ML estimates for real and hypothetical materials (not first-principles results):

We ran ML-r2SCAN+U on yttrium cobaltite (YCoO$_{3}$) [Pnma] and found that its highest spin moment in any atom-centred sphere is 2.19 μ_B.
When Ir3AlB [R-3m] is calculated with ML-r²SCAN, the highest spin moment in any atom-centred sphere is 0.31 μ_B.